Surrogate-model predictions

Task: estimate the ML-HSE06 hybrid DFT result for hydrogen at an interstitial site complexed with substitutional sulfur on the oxygen site (H(i)–S(O)) in monoclinic zirconium(IV) oxide.
Answer: binding energy of the complex (positive = bound) for neutral pair from neutral constituents 0.34 eV